Estimates for ideal, clean interfaces

- nickel(111)/rock salt-type niobium nitride (110): surrogate r2SCAN+rVV10 (remark: this method has passed no lab check, and failed one on pairs that react) separation work 3.62 J/m2
- Pm-3m TmAu(110) on Cmc21 Si2N2O(010): surrogate r2SCAN+rVV10 (remark: this method failed a lab check: work of separation) ideal work of separation (W_sep) 2.83 J/m2
- rhombohedral RbTmO2(10-14) deposited on cubic zirconia(110): surrogate r2SCAN+rVV10 ideal work of separation (W_sep) 1.52 J/m2
- monoclinic aluminum niobate (001) deposited on tetragonal Sr3Ti2O7(001): surrogate r2SCAN+rVV10 ideal work of separation (W_sep) 0.97 J/m2
- niobium(110)/N-terminated ε-Fe2N-type ditantalum nitride (0001): surrogate r2SCAN+rVV10 (remark: this method has passed no lab check, and failed one on pairs that react) separation work 4.76 J/m2
- cubic thorium monoselenide (100) deposited on hexagonal AuSn(10-11): surrogate r2SCAN+rVV10 ideal work of separation (W_sep) 1.56 J/m2
- trigonal ditantalum nitride (10-10) deposited on cubic PrHg(111): surrogate r2SCAN+rVV10 ideal work of separation (W_sep) 2.74 J/m2
- cubic Ca3SnO(110) deposited on cubic scandium fluoride (110): surrogate r2SCAN+rVV10 ideal work of separation (W_sep) 0.83 J/m2
- tetragonal niobium phosphide (001) deposited on cubic holmium monosulfide (100): surrogate r2SCAN+rVV10 ideal work of separation (W_sep) 2.23 J/m2
- cubic LaPd3(110) deposited on orthorhombic phosphorus pentoxide (100): surrogate r2SCAN+rVV10 (remark: this method failed a lab check: work of separation) ideal work of separation (W_sep) 0.85 J/m2
- hexagonal magnesium diboride (10-10) deposited on orthorhombic CaPtO3(001): surrogate r2SCAN+rVV10 (remark: this method failed a lab check: work of separation) ideal work of separation (W_sep) 2.26 J/m2
- monoclinic zirconium tritelluride (001) deposited on monoclinic cobalt monogermanide (110): surrogate r2SCAN+rVV10 ideal work of separation (W_sep) 1.13 J/m2
- I41/amd TiO2(101) on R-3c LaAlO3(10-14): surrogate r2SCAN+rVV10 ideal work of separation (W_sep) 1.54 J/m2
- Fm-3m NdTe(100) on F-43m YPtSb(110): surrogate r2SCAN+rVV10 (remark: this method failed a lab check: work of separation) ideal work of separation (W_sep) 1.34 J/m2
- trigonal Li2CeP2(0001) deposited on hexagonal molybdenum ditelluride (0001): surrogate r2SCAN+rVV10 ideal work of separation (W_sep) 0.37 J/m2
- rhombohedral sodium lutetium sulfide (10-14) deposited on orthorhombic silver copper sulfide (010): surrogate r2SCAN+rVV10 ideal work of separation (W_sep) 0.52 J/m2